ML estimates for known or invented materials:

Compound & Symmetry & Case & Theory & Remark & Result \\
\hline
glassy molybdenum-cobalt-sulfur (52 at.% Mo, 20 at.% Co and 28 at.% S) & - & - & ML-r2SCAN & a learned potential made the glass & formation energy -0.14 eV/atom \\
potassium niobate/bismuth scandate heterojunction on a (001) LaScO$_{3}$ substrate & - & - & an ML model of a dielectric-dependent hybrid+SOC & this method failed a lab check & hole barrier from the first layer into the second -0.45 eV \\
glassy Si-Mg-Y-O (cation ratio Si:Mg:Y = 42:33:25) & - & - & ML-r2SCAN with HSE06's shift & a learned potential made the glass; this method failed a lab check & predicted Tauc gap 6.13 eV \\
a-HfO$_{2}$ with a largely disordered Tl$_{3}$Ti overlayer & - & - & ML-r2SCAN & a learned potential made the glass; this method failed a lab check & effective work function 3.69 eV \\
Zn$_{4}$In$_{6}$As$_{4}$RuRh$_{3}$ & No. 123 & - & ML-PBEsol & - & resistivity at 300 K 44.7 μΩ cm \\
indium arsenide/In$_{0.3125}$Al$_{0.6875}$Sb heterojunction on a (001) In$_{0.25}$Al$_{0.75}$Sb substrate & - & - & ML-HSE06+SOC & this method failed a lab check & electron barrier from the first layer into the second 1.53 eV \\
amorphous Al0.9Nd0.1O0.91P0.39 on GaN & - & - & ML-r2SCAN with hybrid band edges & a learned potential made the glass; this method failed a lab check; 4f levels left out & electron barrier 1.99 eV \\
Ag2GeS2Se & Cmc21 & (110) surface, from the bulk band edges & ML-HSE06 & - & ionization potential 6.20 eV \\
glassy Si$_{33.5}$La$_{1.8}$O$_{55}$N$_{9.7}$ & - & - & ML-r2SCAN & a learned potential made the glass & formation energy -2.61 eV/atom \\
melt-quenched amorphous iron-tantalum-phosphorus (75 at.% Fe, 10 at.% Ta and 15 at.% P) & - & - & ML-r2SCAN & a learned potential made the glass & formation energy -0.07 eV/atom \\
VSr$_{2}$Si$_{2}$O$_{8}$ & No. 100 & - & ML-r2SCAN+U and HSE06 & - & static dielectric constant 10.2 \\
ML zirconium diselenide in contact with tantalum(111) & - & - & ML-r2SCAN+rVV10 with HSE06 band edges & this method failed a lab check & electron barrier 0.41 eV \\
AlInAg$_{2}$Se$_{4}$ & No. 82 & Sn on the In site (Sn$_{In}$) & ML-HSE06 & further charges may be stable & transition level above valence band (+1/0) 1.40 eV \\
amorphous Al57Zr36Ge7 oxide & - & - & ML-r2SCAN+rVV10 & a learned potential made the glass & Young's modulus 142 GPa \\
ScY$_{3}$K$_{4}$O$_{8}$ & No. 227 & - & ML-r2SCAN & - & formation energy -2.99 eV per atom \\
a-Al$_{2}$O$_{3}$ with a GaPb overlayer & - & - & ML-r2SCAN & a learned potential made the glass & unrelaxed work of separation 0.32 J/m² \\
ML tin disulfide in contact with palladium ditelluride & - & - & ML-r2SCAN+rVV10 & - & unrelaxed work of separation 0.24 J/m² \\
MoLi$_{2}$NH$_{6}$ & No. 7 & - & ML-r2SCAN & - & formation energy -0.34 eV per atom \\
CH$_{6}$ClNO & No. 57 & - & ML-r2SCAN+rVV10 & - & shear modulus 7.5 GPa \\
SiN2 & Pa-3 & C on N's site & ML-HSE06 & further charges may be stable & transition level above valence band (0/-1) 0.99 eV \\
amorphous As71La17Ti7Ta5 oxide & - & - & ML-r2SCAN & a learned potential made the glass & static dielectric constant 12.2 \\
Rh$_{5}$Mn$_{2}$Ti$_{2}$ & No. 215 & - & ML-r2SCAN & - & formation energy -0.68 eV per atom \\
Ba2InTeS5 & Cmc21 & - & ML-r2SCAN+rVV10 & - & bulk modulus 39.7 GPa \\
In$_{3}$ScSe$_{6}$ & No. 146 & N on the Se site (N$_{Se}$) & ML-DD-RSH-CAM & further charges may be stable & transition level above valence band (0/-1) 0.28 eV \\